According to ML-r²SCAN, LaTi$_5$Sb$_2$ (Immm, no. 71) has an estimated E$_g$ of 0.00 eV.
At the ML-r2SCAN+rVV10 level, In$_3$Te$_4$Cl (C2, no. 5) shows an estimated E$_g$ of 1.34 eV.
At the ML-r2SCAN with HSE06 band edges level, WB in contact with 4H-SiC(0001) (remark: this method failed a lab check) shows a Φ$_{Bn}$ of 1.40 eV.
At the ML-r2SCAN+rVV10 level, 2L-FeOI (remark: this method failed a lab check) shows a separation energy per unit area of 0.258 J/m2.
At the ML-DD-RSH-CAM level, an oxygen vacancy defect (Vac$_\text{O}$) in double perovskite Ba$_2$LuNbO$_6$ (remark: further charges may be stable) shows an acceptor ionization energy (-/0) of 5.06 eV.
According to ML-r²SCAN, Ag$_4$TiSr$_3$Te$_8$ (P3m1, no. 156) has a ΔE$_f$ of -0.87 eV per atom.
At the ML-r2SCAN+rVV10 level, ZrO$_2$-La$_2$O$_3$-TeO$_2$ glass (18.1 mol% TeO$_2$ and 13 mol% La$_2$O$_3$, balance ZrO$_2$) (remark: a learned potential made the glass) shows a mass density (ρ) of 5.63 g/cm^3.
At the ML-r²SCAN level, CuPtBe (Cmcm, no. 63) shows a bulk modulus B$_0$ of 195 GPa.